Learned estimates of DFT results:

With ML-r2SCAN+U, we obtain for Al2O12Se4Zn [Pc, #7] (remark: without LO-TO splitting) a maximum zone-center phonon frequency (no LO-TO splitting) of 909 cm-1.
Calculations on the interface between Ti5Sn3 and 4H-SiC(0001) with ML-r2SCAN with HSE06 band edges (remark: this method failed a lab check) yield a ΦBn of 0.90 eV.